{"formula": "V4Ru3Pt2", "sg": "No. 12", "case": "paired V-on-Pt and Pt-on-V antisites, charge: 0", "xc": "ML-r²SCAN", "E_f (close antisite pair) [eV]": 0.58}
{"formula": "Al0.8Si0.2O0.97N0.42/SiGe interface", "xc": "ML-r2SCAN with hybrid band edges", "remark": "a learned potential made the glass; this method failed a lab check", "electron barrier from SiGe into Al0.8Si0.2O0.97N0.42 [eV]": 1.95}
{"formula": "cubic Cs2SnCl6(111)/rhombohedral GeSb2Te4(0001)", "xc": "ML-r2SCAN+rVV10 with HSE06 band edges", "hole barrier from Cs2SnCl6 into GeSb2Te4 [eV]": -3.32}
{"formula": "monolayer ZrSe3 on NiTe2", "xc": "ML-r2SCAN+rVV10", "unrelaxed work of separation W_sep [J/m^2]": 0.35}